Surrogate-model predictions

formula	symmetry	case	method	remark	result
cubic Sc2O3	Ia-3	Lu on Sc's site next to Mo on Sc's site	ML-estimated HSE06	-	complex binding energy for (Lu_Sc–Mo_Sc) (q = 0) from Lu_Sc (q = 0) + Mo_Sc (q = 0) (positive if bound) 0.08 eV
2H-MoS₂	-	O_S-Kᵢ	ML-predicted HSE06	-	complex binding energy for (O_S–Kᵢ) (q = +1) from O_S (q = 0) + Kᵢ (q = +1) (positive if bound) 0.18 eV
hexagonal GeO₂	-	S_O-Y_Ge	surrogate HSE06	shallow levels aren't counted	transition level ε(1+/0) measured from the VBM 2.47 eV
NiSi₂	Fm3̄m	vacancy-mediated Ti diffusion on the Si sublattice, fluorite-type	ML-predicted r2SCAN	-	migration barrier 1.94 eV
TiSi2	Fddd	Re migration by the vacancy mechanism, C54, on Si's site, paired with a vacancy of Si	estimated r2SCAN	-	migration barrier 2.06 eV
zircon-type HfSiO₄	-	Cd_Si-Ti_Hf	estimated HSE06	-	complex binding energy for (Cd_Si–Ti_Hf) (q = -3) from Cd_Si (q = -2) + Ti_Hf (q = -1) (positive if bound) -0.42 eV
4H-SiC	-	Zn_Si-Cᵢ	ML-estimated HSE06	shallow levels aren't counted	transition level ε(2+/1+) measured from the VBM 0.41 eV
GaN	-	C_N-Ga_N	estimated HSE06	-	complex binding energy for (C_N–Ga_N) (q = -1) from C_N (q = -1) + Ga_N (q = 0) (positive if bound) 0.66 eV
monoclinic HfO₂	-	Ba_Hf-Si_O	ML-predicted HSE06	shallow levels aren't counted	transition level ε(0/2-) measured from the VBM 3.53 eV
ZnSe	-	vacancy-mediated Ni diffusion on the Zn sublattice, q = -2	surrogate HSE06	-	migration barrier 1.43 eV
HfZrO₄	Pc	Sc_Hf-Si_O, chemically ordered alloy	ML-predicted HSE06	shallow levels aren't counted	transition level ε(3+/1+) measured from the VBM 3.03 eV
monoclinic ZrO₂	-	v_O-Mnᵢ	estimated HSE06	-	complex binding energy for n-type limit, EF = Ec (positive if bound) 0.96 eV
InGaZnO₄	P2/m	Sn_Zn-Zn_In, chemically ordered alloy	ML-estimated HSE06	-	complex binding energy for p-type limit, EF = Ev (positive if bound) 0 eV
Si	-	Clᵢ-Fᵢ	estimated HSE06	-	complex binding energy for p-type limit, EF = Ev (positive if bound) 0.17 eV
Ge	-	vacancy-mediated Br diffusion on the Ge sublattice, q = +1	estimated r2SCAN	-	migration barrier 1.52 eV
fluorite CaF₂	-	Ga_F-N_F	estimated HSE06	shallow levels aren't counted	transition level ε(3+/2+) measured from the VBM 3.12 eV
monoclinic Ga₂O₃	-	Sn_Ga-Feᵢ	surrogate HSE06	-	complex binding energy for (Sn_Ga–Feᵢ) (q = +3) from Sn_Ga (q = +1) + Feᵢ (q = +2) (positive if bound) -0.87 eV
C	Fd-3m	Zn migration by the interstitial mechanism, diamond-cubic, charge 0	surrogate r2SCAN	-	migration barrier 3.07 eV
β-Si₃N₄	P6₃/m	v_N-Liᵢ	surrogate HSE06	shallow levels aren't counted	transition level ε(0/1-) measured from the VBM 3.89 eV
AlN	P63mc	As migration by the interstitial mechanism, wurtzite, charge +1	ML-HSE06	-	migration barrier 1.18 eV
2H-WSe2	P63/mmc	Se on W's site next to interstitial Cr	ML-HSE06	-	complex binding energy for neutral defects (positive if bound) 2.06 eV
LiTaO3	R3c	S migration by the vacancy mechanism, rhombohedral, on O's site, paired with a vacancy of O, charge +2	estimated r2SCAN	-	migration barrier 2.08 eV
tetragonal SnO	-	Fe_Sn-I_O	estimated HSE06	-	complex binding energy for (Fe_Sn–I_O) (q = +2) from Fe_Sn (q = +1) + I_O (q = +1) (positive if bound) -0.05 eV
TaC	Fm3̄m	vacancy-mediated Re diffusion on the Ta sublattice, rock-salt	ML-r2SCAN	-	migration barrier 4.85 eV
cubic BAs	F-43m	interstitial Cu next to interstitial Ni	estimated HSE06	-	complex binding energy for neutral defects (positive if bound) 0.31 eV
Al₂O₃	R3̄c	Nbᵢ migration, corundum, q = +1	ML-r2SCAN	-	migration barrier 3 eV
wurtzite BeO	P6₃mc	Be_O-Fe_Be	ML-HSE06	shallow levels aren't counted	transition level ε(2+/1+) measured down from the CBM 6.01 eV
YOF	R3̄m	Sᵢ migration, rhombohedral, q = -2	estimated r2SCAN	-	migration barrier 1.6 eV
2H-WS₂	P6₃/mmc	Mn_W-Nb_W	estimated HSE06	-	complex binding energy for (Mn_W–Nb_W) (q = 0) from Mn_W (q = +1) + Nb_W (q = -1) (positive if bound) 0.41 eV
MgO	-	Clᵢ-Hᵢ	ML-HSE06	shallow levels aren't counted	transition level ε(2+/1+) measured from the VBM 2.62 eV
wurtzite ZnO	P63mc	Mg on Zn's site next to interstitial vanadium (V, which isn't a vacancy)	ML-HSE06	shallow levels aren't counted	transition level ε(3+/2+) measured down from the CBM 1.34 eV
sinoite (Si₂N₂O)	-	Cl_O-Crᵢ	estimated HSE06	-	complex binding energy for (Cl_O–Crᵢ) (q = -1) from Cl_O (q = -1) + Crᵢ (q = 0) (positive if bound) 0.71 eV